Machine-learning estimates, not calculations

monoclinic HfZrO4 (Pc, #7), complex formed by interstitial K and Br substituting for O (K_i–Br_O), ordered alloy structure by ML-predicted HSE06 hybrid DFT (remark: shallow levels aren't counted) => transition level above valence band (0/-2) 5.3 eV
Si-I, complex formed by interstitial Co and substitutional Se (Co_i–Se_Si) by ML-estimated HSE06 hybrid DFT (remark: shallow levels aren't counted) => transition level above valence band (+2/+1) 0.12 eV